A fitted model's guesses for real and hypothetical materials:

Task: estimate the ML-r2SCAN result for Cu2BeGeS4 in I-42m.
Answer: static εr 10

Task: estimate the ML-r2SCAN result for Y2Sc4Ni3Te6 in Cmcm.
Answer: intraband plasma frequency 1.3 eV

Task: estimate the ML-HSE06 + spin-orbit coupling result for the In₀.₂₅Ga₀.₇₅As₀.₇₅P₀.₂₅/GaP heterojunction (substrate: GaAs(001)) (remark: this method failed a lab check).
Answer: conduction band discontinuity ΔEc (positive if higher in GaP) 0.1 eV

Q: What does ML-PBEsol give for cubic Mn₃Ir₂S₂ in I2₁3?
A: The bulk elastic modulus is 152 GPa.

Task: estimate the ML-r2SCAN result for tetragonal CaCo₂P₂ in I4/mmm (remark: without LO-TO splitting).
Answer: highest-frequency Γ mode without LO–TO splitting 385 cm-1

Task: estimate the ML-r2SCAN+rVV10 with HSE06 band edges result for single-layer ZrNCl/CuZn(110) (remark: this method failed a lab check).
Answer: Schottky barrier Φn 0.3 eV

Task: estimate the ML-r2SCAN result for the silicon–iron anti-site defect pair in orthorhombic Fe₃Si in Immm (charge: 0).
Answer: energy cost of swapping two nearby atoms 1.0 eV

Q: What does ML-r2SCAN with HSE06 band edges give for interstitial F in KLiBe2F6 in P1 (remark: further charges may be stable)?
A: The (0/+) level relative to the valence band maximum is 1.1 eV.

Task: estimate the ML-RPBE result for rhombohedral CuTi₃S₆ (0001) in R3̄.
Answer: energy of hydrogen adsorption with the revised Perdew–Burke–Ernzerhof (RPBE) functional 0.5 eV

Q: What does ML-B3LYP give for rhombohedral RbTaO₃ in R3̄?
A: The ε_inf is 3.1.

Task: estimate the ML-r2SCAN+rVV10 with HSE06 band edges result for P63/m AcBr3(10-10) on R-3m KNdS2(0001) (remark: 4f levels left out).
Answer: valence band discontinuity ΔEv (positive if higher in AcBr₃) -2.9 eV

Task: estimate the ML-HSE06 + spin-orbit coupling result for the Al₀.₅₆₂₅Ga₀.₄₃₇₅As₀.₂₅Sb₀.₇₅/InAs₀.₂₅P₀.₆₂₅Sb₀.₁₂₅ heterojunction (substrate: InSb₀.₅P₀.₅(001)) (remark: this method failed a lab check).
Answer: conduction band discontinuity ΔEc (positive if higher in InAs₀.₂₅P₀.₆₂₅Sb₀.₁₂₅) -0.9 eV

Q: What does ML-r2SCAN give for the Al host with W solute at T = 800 K?
A: The GB segregation free energy is -0.3 eV.

Q: What does an ML model of the study of adsorption in HSE06+D4 (starting from r2SCAN's structures) give for cubic ZrC (100) in Fm3̄m?
A: The energy of adsorption of CO from the D4-corrected HSE06 hybrid functional is -1.4 eV.

Task: estimate the ML-r2SCAN+rVV10 result for rhombohedral Sb₂Te₂Se(0001) covered by hexagonal Ti₂AlN(0001) (remark: this method failed a lab check).
Answer: work of separation 2.3 J m-2

Q: What does ML-r2SCAN+rVV10 give for a-Sb₁₅Se₇₅S₁₀ (at.%) (remark: a learned potential made the glass)?
A: The elastic modulus is 14 GPa.